1. Ba₅Ca₁₀Ge₂PbI₄F₈ (I4/m): ML-hybrid DFT (HSE06) predicted band gap 0.43 eV
2. SrNb4V3NO17 (Pnnm): ML-hybrid DFT (HSE06) predicted band gap 3.18 eV
3. 1L-MoS₂/Mg(0001) interface: ML-r²SCAN+rVV10 unrelaxed work of separation 0.64 J/m²
4. ordered In₁₆TaTe₇.₅S₁₅.₅ (P1): ML-HSEsol energy of formation -0.54 eV per atom
5. β-AlGaO3/β-AlIn0.25Ga0.75O3 on β-Al0.25Ga1.75O3(010): an ML model of a dielectric-dependent hybrid+SOC (remark: this method failed a lab check) hole barrier from the first layer into the second 0.08 eV
6. Bi₂Ag₂CuLaO₈ (110) surface (P1̄): ML-DFT (r2SCAN) work function 5.06 eV
7. amorphous Co₈₇Li₄Nb₉: ML-DFT (r2SCAN) (remark: a learned potential made the glass) density 8.59 g/cm³
8. Cr₂Mn₂MgLa₂CaO₁₂ (P4mm): ML-hybrid DFT (HSE06) predicted band gap 2.08 eV